Machine-learning estimates, not calculations

formula & theory & remark & result \\
\hline
Sr-terminated SrHfO$_3$ (101)/Rh (001) interface & ML-predicted r2SCAN+rVV10 & this method failed a lab check: a work of adhesion's change between two substrates & work of separation (WoS) 1.33 J/m^2 \\
YOF (0001)/Pt$_3$Sn (111) interface & ML-predicted r2SCAN+rVV10 & this method failed a lab check: a work of adhesion's change between two substrates & work of separation (WoS) 0.45 J/m^2 \\
ZrN (001)/Cd (0001) interface & ML-predicted r2SCAN+rVV10 & this method has passed no lab check, and failed one on pairs that react & work of separation (WoS) 1.34 J/m^2 \\
Pnma PtGe(101) on R-3m GeSb2Te4(0001) & ML-predicted r2SCAN+rVV10 & this method failed a lab check: work of separation & work of interfacial separation 0.92 J/m^2 \\
Cmce KO (010)/I4/mmm Pr$_2$O$_2$Te (101) & ML-predicted r2SCAN+rVV10 & - & work of interfacial separation 0.87 J/m^2 \\
Pnma Ir2Si(001) on Pnma YFeO3(100) & ML-predicted r2SCAN+rVV10 & this method failed a lab check: work of separation & work of interfacial separation 2.63 J/m^2 \\
Im$\bar{3}$m Ta (110)/P$\bar{6}$m2 TaN (10$\bar{1}$1) & ML-predicted r2SCAN+rVV10 & - & work of interfacial separation 4.9 J/m^2 \\
R$\bar{3}$m B$_{13}$C$_2$ (01$\bar{1}$5)/I4$_1$/amd Sn (101) & ML-predicted r2SCAN+rVV10 & - & work of interfacial separation 1.83 J/m^2 \\
I4/m Nb21S8(100) on P6/mmm ThIr5(10-10) & ML-predicted r2SCAN+rVV10 & - & work of interfacial separation 4.25 J/m^2 \\
MoB$_2$ (01$\bar{1}$2)/Pb (111) interface & ML-predicted r2SCAN+rVV10 & this method has passed no lab check, and failed one on pairs that react & work of separation (WoS) 1.98 J/m^2 \\
Fm$\bar{3}$m NiSi$_2$ (110)/I4/mmm NbGa$_3$ (112) & ML-predicted r2SCAN+rVV10 & - & work of interfacial separation 2.21 J/m^2 \\
P$\bar{3}$m1 HfTe$_2$ (0001)/P6$_3$mc CdS (0001)B & ML-predicted r2SCAN+rVV10 & this method failed a lab check: work of separation & work of interfacial separation 0.38 J/m^2 \\